Surrogate-model predictions

Tl(0001) on an AlF3(10−10) substrate by ML-r2SCAN+rVV10 (remark: this method failed a lab check: a work of adhesion's change between two substrates) → interfacial work of separation 0.26 J/m^2
P21/m Nb2Se3(10-1) on Pnma Ni2Si(100) by ML-r2SCAN+rVV10 → interfacial work of separation 1.6 J/m^2
Pbcn V2C(110) on Im-3m Li(100) by ML-r2SCAN+rVV10 → interfacial work of separation 2.08 J/m^2
R-3m RbLaSe2(10-14) on Pm-3m KHgF3(110) by ML-r2SCAN+rVV10 → interfacial work of separation 1.07 J/m^2
Au(100) (Fm-3m) on top of Ta(110) (Im-3m) by ML-r2SCAN+rVV10 → interfacial work of separation 4.25 J/m^2
Pd4S(001) (P-421c) on top of ScAlN2(110) (Pmc21) [wurtzite (10-10)] by ML-r2SCAN+rVV10 (remark: this method failed a lab check: work of separation) → interfacial work of separation 2.31 J/m^2
Nb3S4(10-10) (P63/m) on top of W2C(010) (Pbcn) by ML-r2SCAN+rVV10 → interfacial work of separation 2.61 J/m^2
Bi2O2Se(101) (I4/mmm) on top of GeTe(111) (Fm-3m) by ML-r2SCAN+rVV10 → interfacial work of separation 0.45 J/m^2